| compound | symmetry | system | method | remark | result |
|---|---|---|---|---|---|
| BeN2Zr(100) slab | Pna2_1 | - | ML-r2SCAN | - | ionization energy 4.4 eV |
| amorphous SiO2/HfO2 with an oxide layer of 50% Sr and 50% Te | - | - | ML-r2SCAN | a learned potential made the glass; this method failed a lab check; the HfO2 is largely crystalline | threshold shift -0.91 V |
| TiW(211) slab | Fd-3m | - | ML-PBEsol | - | work function 4.0 eV |
| YNbO4 (yttrium niobate) | I4_1/a | W_Nb | ML-DD-RSH-CAM | further charges may be stable | transition level above valence band (+1/0) 4.6 eV |
| IrP3Si3 | P1 | - | ML-r2SCAN | - | estimated band gap 1.4 eV |
| B6O12TeZn4 | I-43m | - | ML-r2SCAN | - | shear modulus 91 GPa |
| Ca3Zn8 | Immm | - | ML-r2SCAN | - | formation energy -0.3 eV/atom |
| amorphous SiO2/HfO2 with an oxide layer of 50% Ga and 50% Ho | - | - | ML-r2SCAN | a learned potential made the glass; this method failed a lab check; the HfO2 is largely crystalline | threshold shift -0.15 V |
| InxAl1−xAs (x = 0.0625)/Si1−xGex (x = 0.4375) heterostructure on a (001) Ge substrate | - | - | ML-HSE06+SOC | this method failed a lab check | hole barrier from the first layer into the second -0.7 eV |
| RbSb3Se5 | P21/c | - | ML-r2SCAN | - | mean electron effective mass 0.6 m_e |
| BrF2Nd2O3Y(001) slab | P4/nmm | - | ML-r2SCAN+rVV10 | - | surface energy 0.2 J/m2 |
| R-3m Sr3V2O8(01-12) on R-3 MgTiO3(0001) | - | - | ML-r2SCAN+rVV10 with HSE06 band edges | - | valence offset (film less substrate) 0.0 eV |
| Y2Ge2O7 (yttrium pyrogermanate) | P-1 | at 300 K | ML-r2SCAN+rVV10 | - | isotopically pure lattice thermal conductivity 2.0 W/(m K) |
| melt-quenched amorphous Si-Ta-Y-O (cation ratio Si:Ta:Y = 71:21:8) | - | - | an ML model of a learned potential | - | density 3.5 g/cm³ |
| melt-quenched amorphous germanium-arsenic-sulfur (31 at.% Ge, 21 at.% As and 48 at.% S) | - | - | ML-r2SCAN | a learned potential made the glass | static dielectric constant 11 |
| Hf (hafnium) | P6_3/mmc | dilute Zr solute | ML-r2SCAN | - | heat of solution from its element 0.1 eV |
| Zn0.25Mg0.75S0.4375Te0.5625/In0.1875Al0.8125As0.625P0.375 heterostructure on a (110) GaAs substrate | - | - | ML-HSE06+SOC | this method failed a lab check | electron barrier from the first layer into the second -0.1 eV |
| AgAl4AuFe2S10 | C2/c | - | ML-HSE06 | - | estimated band gap 1.6 eV |
| Sn(100)–LiCl(001) (rock salt structure) interface | - | - | ML-r2SCAN+rVV10 with HSE06 band edges | - | electron barrier 4.0 eV |
| CdHoSc(210) slab | Pnma | - | ML-PBEsol | - | surface energy 1.2 J/m2 |
| F2Li5O4V | Amm2 | - | ML-r2SCAN | - | formation energy -2.7 eV/atom |
| PbSnO3/KNbO3 heterostructure on a (001) KTaO3 substrate | - | - | an ML model of a dielectric-dependent hybrid+SOC | this method failed a lab check | hole barrier from the first layer into the second 0.4 eV |
| 2L-MnBi2O4 | - | - | ML-r2SCAN+rVV10 | this method failed a lab check | work of separation 0.39 J/m² |
| AcBr2LiO | P4/nmm | - | ML-r2SCAN | without LO-TO splitting | highest zone-center phonon frequency 534 cm-1 |